According to ML-DFT (r2SCAN), CaYPdCu in F-43m, no. 216 has a predicted band gap of 0.0 eV. According to ML-DFT (r2SCAN), Pt2TcO6 in P-31m has a predicted band gap of 0.6 eV. At the ML-DFT (r2SCAN) level, Zr6MnHf2 in P-62m, no. 189 shows a predicted band gap of 0.0 eV. At the ML-DFT (r2SCAN) level, CaYMgTaO6 in Pc, no. 7 shows a predicted band gap of 5.0 eV. At the ML-r2SCAN+rVV10 level, CsK3H4 in I4/mmm, no. 139 shows a predicted band gap of 3.1 eV. At the ML-r2SCAN+U level, KLiP2O6 in P4_3, no. 78 shows a predicted band gap of 6.1 eV. At the ML-DFT (r2SCAN) level, ScIn in R-3m shows a predicted band gap of 0.0 eV. At the ML-DFT (r2SCAN) level, GaCu4Pd2Au2 in I4/mmm, no. 139 shows a predicted band gap of 0.0 eV. According to ML-r2SCAN+rVV10, In3Ga3As2Se6 in P2, no. 3 has a predicted band gap of 0.9 eV. According to ML-r2SCAN+rVV10, C2H8SrN8O6 in C2/c has a predicted band gap of 3.5 eV. According to ML-r2SCAN+rVV10, Ba8PN2 in C2/m, no. 12 has a predicted band gap of 0.0 eV. According to ML-r2SCAN+rVV10, Zr2CdGa3 in Cm has a predicted band gap of 0.0 eV. According to ML-DFT-PBEsol, Np2Ti6Bi3N3 in P4/mbm, no. 127 has a predicted band gap of 0.0 eV. At the ML-DFT (r2SCAN) level, Pa4IrCSeI in C2/m, no. 12 shows a predicted band gap of 0.0 eV. At the ML-r2SCANh level, Mg4BeZn2Cd2Hg3S12 in C2/c shows a predicted band gap of 2.6 eV. At the ML-r2SCAN+rVV10 level, Ga4As2Se3 in P3m1, no. 156 shows a predicted band gap of 1.0 eV. At the ML-r2SCAN+D4 level, MgSe in P-6, no. 174 shows a predicted band gap of 3.0 eV. At the ML-r2SCAN+rVV10 level, SnSi13C14 in Pmm2, no. 25 shows a predicted band gap of 1.5 eV. According to ML-DFT (r2SCAN), La5Ga3 in P4/mmm, no. 123 has a predicted band gap of 0.0 eV. At the ML-DFT (r2SCAN) level, LaHfF7 in Pnma shows a predicted band gap of 7.3 eV. At the ML-TASK level, MgCdTe2 in R32, no. 155 shows a predicted band gap of 2.9 eV. According to ML-DFT (r2SCAN), Sc3Zn3Al in Imm2 has a predicted band gap of 0.0 eV. At the ML-DFT-PBEsol level, LiCr2B6 in P6/mmm, no. 191 shows a predicted band gap of 0.0 eV. At the ML-DFT (r2SCAN) level, Pb16PtZr12Ti3O48 in P1 shows a predicted band gap of 2.1 eV.